1. Co₂F₈LiTl (space group Cmmm, No. 65): ML-r²SCAN+U hole mass 18.9 m_e
2. CZr₆(0001) slab (space group P3̄m1, No. 164): ML-r2SCAN meta-GGA surface energy 1.71 J/m2
3. AgBa₂NNi (space group P1, No. 1): ML-r2SCAN meta-GGA estimated band gap 0.00 eV
4. PtSn4 on AlP(001): ML-r2SCAN meta-GGA interface energy 0.84 J/m²
5. Mg₂Cu deposited on GaN(101̄0): ML-r²SCAN with HSE06 band edges (remark: this method failed a lab check) electron barrier 1.31 eV
6. Cd₂O₆SbY (space group R3, No. 146): ML-TASK estimated band gap 3.44 eV
7. defect spinel O₈Ti₃Zn₂, Nb substituting for Ti: ML-r²SCAN with HSE06 band edges (remark: further charges may be stable) transition level above valence band (+1/0) 4.03 eV
8. LaPd₃ deposited on GaAs(001): ML-r²SCAN with HSE06 band edges (remark: this method failed a lab check) electron barrier 0.56 eV
9. Al₂O₁₈Sc₆W₃ (space group Pnma, No. 62): ML-HSE06 hybrid DFT estimated band gap 1.76 eV
10. Co₈Mn₂Si₇Sr₃ (space group P4/mmm, No. 123): ML-r2SCAN meta-GGA bulk modulus 71 GPa
11. Co₃Zn₅ (space group Fmmm, No. 69): ML-r2SCAN meta-GGA bulk modulus 135 GPa
12. amorphous SiO2/HfO2 with an oxide layer of 75% Li and 25% Y: ML-r2SCAN meta-GGA (remark: a learned potential made the glass; this method failed a lab check; the HfO2 is largely crystalline) threshold shift -0.757 V
13. MnHf2TaN5 (space group R3): ML-r2SCAN meta-GGA formation energy -1.44 eV/atom
14. Al₂CaO₆Sn (space group R3̄, No. 148): ML-HSE06 hybrid DFT formation energy -2.72 eV/atom
15. amorphous In60Ta40 oxide: ML-r²SCAN+rVV10 (remark: a learned potential made the glass) density 7.49 g/cm³
16. cubic LaNi₂(111) deposited on rhombohedral Al₂O₃(011̄2), lattice match 2: ML-r²SCAN+rVV10 (remark: this method failed a lab check) work of separation 1.62 J/m²
17. VPt deposited on In₂AsP(110): ML-r2SCAN meta-GGA interface energy 0.79 J/m²
18. BiCuO₄Ti (space group C2/c, No. 15): ML-r2SCAN meta-GGA electronic permittivity 6.60
19. non-crystalline As₃₁Te₅₆Se₁₃: ML-r²SCAN+D3 (remark: a learned potential made the glass) estimated gap without tail states 1.04 eV
20. Sr3B2S6 (space group R-3c): ML-r²SCANh static dielectric constant 9.1
21. Imma BaAg2(112) on P-4m2 HgCdTe2(100) [zincblende (110)]: ML-r²SCAN+rVV10 with HSE06 band edges (remark: this method failed a lab check) electron barrier -0.29 eV
22. Ti₂Pd deposited on Ge(110): ML-r²SCAN with HSE06 band edges (remark: this method failed a lab check) electron barrier 0.50 eV
23. YThSi2 (space group Pmma), (100) surface: ML-r2SCAN meta-GGA surface energy 1.15 J/m2
24. AlGaP (25% Al)/InAlP (18.75% In) heterojunction (substrate: GaAs(001)): ML-HSE06 + SOC (remark: this method failed a lab check) electron barrier from the first layer into the second -0.12 eV